Values estimated by a neural network for possibly hypothetical materials (not calculations).

Q: What does ML-r2SCAN meta-GGA give for Mo3InS3 (P6_3/m)?
A: The interband ε2 (3 eV) is 18.

Q: What does ML-r2SCAN meta-GGA give for ULa2Sb2 (P4_2/mnm)?
A: The interband ε2 (3 eV) is 12.

Task: estimate the ML-r2SCAN meta-GGA result for YGaAl (Pnma).
Answer: interband ε2 (3 eV) 18

Q: What does ML-r2SCAN meta-GGA give for LaZn2In6 (P4/mmm)?
A: The interband ε2 (3 eV) is 10.

Q: What does ML-r2SCAN meta-GGA give for Pt2Ru2La (I4/mmm)?
A: The interband ε2 (3 eV) is 18.

Q: What does ML-r2SCAN meta-GGA give for Nb2CuGa (Pmmm)?
A: The interband ε2 (3 eV) is 18.

Task: estimate the ML-r2SCAN meta-GGA result for Zr4AlC2Bi (Imm2).
Answer: interband ε2 (3 eV) 13

Q: What does ML-r2SCAN meta-GGA give for Pb3RuScMg7Ba2 (P4mm)?
A: The interband ε2 (3 eV) is 14.

Task: estimate the ML-r2SCAN meta-GGA result for MgNb2Ni4B3S (P63/mmc).
Answer: interband ε2 (3 eV) 16

Q: What does ML-r2SCAN meta-GGA give for Pd2ZrSrP2 (P-3m1)?
A: The interband ε2 (3 eV) is 10.

Task: estimate the ML-r2SCAN meta-GGA result for ordered Hf0.5Ti0.5Pb (I4/mmm).
Answer: interband ε2 (3 eV) 17

Task: estimate the ML-r2SCAN meta-GGA result for InNbTi2 (P4/mmm).
Answer: interband ε2 (3 eV) 18

Q: What does ML-r2SCAN meta-GGA give for AlZn2BaGe (I4mm)?
A: The interband ε2 (3 eV) is 17.

Task: estimate the ML-r2SCAN meta-GGA result for Sn2In3PtCa3 (P6_3/mmc).
Answer: interband ε2 (3 eV) 12

Task: estimate the ML-r2SCAN meta-GGA result for Ni8SbSi2 (Immm).
Answer: interband ε2 (3 eV) 9

Q: What does ML-r2SCAN meta-GGA give for GaIn2Ni (R3m)?
A: The interband ε2 (3 eV) is 14.